compound  method  remark  electron barrier [eV]
ThSe(100) contact on AgAlSe2(110)  ML-r2SCAN+rVV10 with HSE06 band edges  this method failed a lab check  0.48
Ru(0001) contact on B6As(01-12)  ML-r2SCAN+rVV10 with HSE06 band edges  this method failed a lab check  1.46
TaTe2(20-1) contact on YScO3(100)  ML-r2SCAN+rVV10 with HSE06 band edges  this method failed a lab check  4.22
Be(0001) contact on GaSb(100)  ML-r2SCAN+rVV10 with HSE06 band edges  this method failed a lab check  0.64
Nb(100) contact on Cu2HgSiTe4(001)  ML-r2SCAN+rVV10 with HSE06 band edges  this method failed a lab check  0.49
LaMg2(110) contact on rhombohedral MoS2(0001)  ML-r2SCAN+rVV10 with HSE06 band edges  this method failed a lab check  0.47
I-4 Ti3Ge(101) on P63mc ZnS(10-10)  ML-r2SCAN+rVV10 with HSE06 band edges  this method failed a lab check  1.07
Pm-3m Ti3InN(111) on Fd-3m MgRh2O4(100)  ML-r2SCAN+rVV10 with HSE06 band edges  this method failed a lab check  1.55
YH2(111) contact on FeSe2(001)  ML-r2SCAN+rVV10 with HSE06 band edges  this method failed a lab check  1.14
ZrRh3(100) contact on cubic CsPbBr3(100)  ML-r2SCAN+rVV10 with HSE06 band edges  this method failed a lab check  0.56
Im-3m Nb(100) on R-3m MgCN2(01-12), fit 2  ML-r2SCAN+rVV10 with HSE06 band edges  this method failed a lab check  1.55
Mg(10-10) contact on cubic PbTiO3(100)  ML-r2SCAN+rVV10 with HSE06 band edges  this method failed a lab check  0.08
P6/mmm CoSn(0001) on Fm-3m MgO(100)  ML-r2SCAN+rVV10 with HSE06 band edges  this method failed a lab check  3.59
PtCoO2(11-20) contact on PbS(100)  ML-r2SCAN+rVV10 with HSE06 band edges  this method failed a lab check  -0.05
TiSi2(010) (Cmcm) contact on B6P(10-11)  ML-r2SCAN+rVV10 with HSE06 band edges  this method failed a lab check  1.40
V2AlC(10-10) contact on MgAl2O4(111), coincidence cell 2  ML-r2SCAN+rVV10 with HSE06 band edges  this method failed a lab check  2.69
Pm-3m MgAu(111) on Pca21 ZrO2(110)  ML-r2SCAN+rVV10 with HSE06 band edges  this method failed a lab check  1.23
Pm-3m MgAu(110) on Pmc21 InGaN2(100) [wurtzite (11-20)]  ML-r2SCAN+rVV10 with HSE06 band edges  this method failed a lab check  0.22
P6/mmm YSi2(10-10) on P3121 Se(10-10)  ML-r2SCAN+rVV10 with HSE06 band edges  this method failed a lab check  0.95
Ti(0001) contact on CoSb3(110)  ML-r2SCAN+rVV10 with HSE06 band edges  this method failed a lab check  0.65
WTe2(001) contact on hexagonal BN(0001)  ML-r2SCAN+rVV10 with HSE06 band edges  this method failed a lab check  3.35
C2/m CuAl(001) on P63/m Sr5P3O12F(0001)  ML-r2SCAN+rVV10 with HSE06 band edges  this method failed a lab check  2.61
Tl(10-10) contact on InSe(0001) (P6_3/mmc)  ML-r2SCAN+rVV10 with HSE06 band edges  this method failed a lab check  -0.37
Ca(110) contact on InGaZnO4(11-20)  ML-r2SCAN+rVV10 with HSE06 band edges  this method failed a lab check  -0.25